Within ML-DFT-HSE06, Mg on Tb's site in Tb3CuSnS7 (P63) (remark: further charges may be stable; 4f levels left out) is found to have a (0/-) thermodynamic transition level above the valence band edge of 0.53 eV.
Within ML-DD-RSH-CAM, a N dopant on an O site (N_O) in Li2SrGeO4 (I-4) (remark: further charges may be stable) is found to have a (0/-) thermodynamic transition level above the valence band edge of 4.56 eV.